Machine-learning estimates, not calculations

Q: What does ML-estimated r2SCAN+rVV10 give for cubic LaZn(110) deposited on hexagonal WC(10-11)?
A: The interfacial work of separation is 3.1 J m⁻².

Q: What does ML-estimated r2SCAN+rVV10 give for tetragonal BaNb4O6(001) deposited on NaCl-type LiI(100) (remark: this method failed a lab check: work of separation)?
A: The interfacial work of separation is 0.8 J m⁻².

Task: estimate the ML-estimated r2SCAN+rVV10 result for Pbcn V2C(110) on Pmmn Cu3Al(100).
Answer: interfacial work of separation 3.6 J m⁻²

Q: What does ML-estimated r2SCAN+rVV10 give for cubic PdCu3(111) deposited on hexagonal HfB2(0001)?
A: The interfacial work of separation is 4.7 J m⁻².

Q: What does ML-estimated r2SCAN+rVV10 give for Fm-3m Ca(110) on Pnnm RuSb2(010) (remark: this method failed a lab check: work of separation)?
A: The interfacial work of separation is 2.1 J m⁻².

Q: What does ML-estimated r2SCAN+rVV10 give for F-43m CdS(100) on Fm-3m LiH(100)?
A: The interfacial work of separation is 0.5 J m⁻².

Q: What does ML-estimated r2SCAN+rVV10 give for P-4m2 CdZnTe2(112) [zincblende (110)] on F-43m TaRuSb(110)?
A: The interfacial work of separation is 1.8 J m⁻².

Q: What does ML-estimated r2SCAN+rVV10 give for face-centered cubic Rh(110) deposited on tetragonal MnF2(100) (remark: this method failed a lab check: work of separation)?
A: The interfacial work of separation is 0.9 J m⁻².

Q: What does ML-estimated r2SCAN+rVV10 give for R-3m PdCoO2(01-12) on P4/mmm Sr2Nb5O9(001)?
A: The interfacial work of separation is 1.8 J m⁻².

Q: What does ML-estimated r2SCAN+rVV10 give for cubic perovskite RbGeI3(100) deposited on half-Heusler NbFeSb(100)?
A: The interfacial work of separation is 1.2 J m⁻².

Q: What does ML-estimated r2SCAN+rVV10 give for cubic BAs(111)B deposited on trigonal MgAl2C2(0001)?
A: The interfacial work of separation is 2.4 J m⁻².

Q: What does ML-estimated r2SCAN+rVV10 give for orthorhombic BaAu2P4(001) deposited on cubic ZnSe(110)?
A: The interfacial work of separation is 0.5 J m⁻².

Q: What does ML-estimated r2SCAN+rVV10 give for Ni(111)/NaF(110) (rock salt structure) (remark: this method failed a lab check: a work of adhesion's change between two substrates)?
A: The interfacial work of separation is 0.6 J m⁻².

Task: estimate the ML-estimated r2SCAN+rVV10 result for Pnma Ru2Si(100) on Pm-3m CuAu3(110).
Answer: interfacial work of separation 3.5 J m⁻²

Task: estimate the ML-estimated r2SCAN+rVV10 result for Fm-3m LaBi(100) on I41md NbP(001).
Answer: interfacial work of separation 2.7 J m⁻²

Task: estimate the ML-estimated r2SCAN+rVV10 result for I4/mmm In(110) on P-3m1 CaCd2P2(10-11) (remark: this method failed a lab check: work of separation).
Answer: interfacial work of separation 0.8 J m⁻²

Task: estimate the ML-estimated r2SCAN+rVV10 result for tetragonal Nb3B2(100) deposited on hexagonal BaAgP(10-10) (remark: this method failed a lab check: work of separation).
Answer: interfacial work of separation 2.1 J m⁻²

Task: estimate the ML-estimated r2SCAN+rVV10 result for orthorhombic BaAg2(112) deposited on orthorhombic V3B4(001).
Answer: interfacial work of separation 2.2 J m⁻²

Task: estimate the ML-estimated r2SCAN+rVV10 result for cubic Ge(111) deposited on rhombohedral B6As(0001).
Answer: interfacial work of separation 2.5 J m⁻²

Q: What does ML-estimated r2SCAN+rVV10 give for cubic HfN(100) deposited on triclinic In4Sn3O12(01-1) (remark: this method failed a lab check: work of separation)?
A: The interfacial work of separation is 3.3 J m⁻².

Q: What does ML-estimated r2SCAN+rVV10 give for Al(001)/HfN(110) (rock salt structure) (remark: this method has passed no lab check, and failed one on pairs that react)?
A: The interfacial work of separation is 3 J m⁻².

Q: What does ML-estimated r2SCAN+rVV10 give for cubic YPd3(100) deposited on bct In(001)?
A: The interfacial work of separation is 3 J m⁻².

Q: What does ML-estimated r2SCAN+rVV10 give for Fm-3m Pt(111) on R-3m KPrS2(10-14) (remark: this method failed a lab check: work of separation)?
A: The interfacial work of separation is 1.4 J m⁻².

Q: What does ML-estimated r2SCAN+rVV10 give for cubic LaRu2(111) deposited on rhombohedral Zr3O(0001)?
A: The interfacial work of separation is 2.8 J m⁻².